- AuZnGaAl₂ (#11): ML-r2SCAN meta-GGA permittivity at 633 nm (ε2) 32.7
- Nb₅Se₇ (#12): ML-r2SCAN meta-GGA permittivity at 633 nm (ε2) 14.1
- Ca₂MgTlBr (#123): ML-r2SCAN meta-GGA permittivity at 633 nm (ε2) 16.2
- Sc₂AuBi (#123): ML-r2SCAN meta-GGA permittivity at 633 nm (ε2) 16.9
- MnFeTe₃Se₈ (#164): ML-r²SCAN+rVV10 permittivity at 633 nm (ε2) 18.6
- DyRhBi (#189): ML-r2SCAN meta-GGA permittivity at 633 nm (ε2) 16.1
- Co₆NiPd (#12): ML-r2SCAN meta-GGA permittivity at 633 nm (ε2) 23.1
- Y₂Co₂CuPt₆ (#139): ML-r2SCAN meta-GGA permittivity at 633 nm (ε2) 23.3